Learned estimates of DFT results:

* Pm-3n W(110) on Fm-3m MgO(100): ML-r2SCAN+rVV10 with HSE06 band edges (remark: this method failed a lab check) n-type barrier height 2.6 eV
* Mo$_{2}$N(101) on MgTe(11-20): ML-r2SCAN+rVV10 with HSE06 band edges (remark: this method failed a lab check) n-type barrier height 1.2 eV
* NdZn(110) on LiBr(110), lattice match 2: ML-r2SCAN+rVV10 with HSE06 band edges (remark: this method failed a lab check; 4f levels left out) n-type barrier height 1.9 eV
* Pd$_{3}$Sn(100) on CaPdF$_{6}$(01-12): ML-r2SCAN+rVV10 with HSE06 band edges (remark: this method failed a lab check) n-type barrier height 0.7 eV
* Ag$_{2}$F(01-11) on MgAl$_{2}$O$_{4}$(110): ML-r2SCAN+rVV10 with HSE06 band edges (remark: this method failed a lab check) n-type barrier height 4.3 eV
* P-3m1 Sb2Te(0001) on R3m MoS2(0001), fit 2: ML-r2SCAN+rVV10 with HSE06 band edges (remark: this method failed a lab check) n-type barrier height 0.4 eV
* ZrH$_{2}$(101) on Si(100): ML-r2SCAN+rVV10 with HSE06 band edges (remark: this method failed a lab check) n-type barrier height 0.5 eV
* I41md NbP(001) on I-42d CdSnAs2(110): ML-r2SCAN+rVV10 with HSE06 band edges (remark: this method failed a lab check) n-type barrier height -0.2 eV